Estimated by a model fitted to DFT

{"formula": "ZrO2", "sg": "P42/nmc", "case": "vacancy-mediated boron diffusion, tetragonal, on Zr's site, paired with a vacancy of Zr, charge -5", "xc": "ML-r2SCAN", "kinetic barrier to long-range diffusion [eV]": 2.28}
{"formula": "SiC", "case": "C-site Cd with an adjacent C vacancy with charge +2, 3C", "xc": "ML-estimated HSE06", "migration barrier [eV]": 5.47}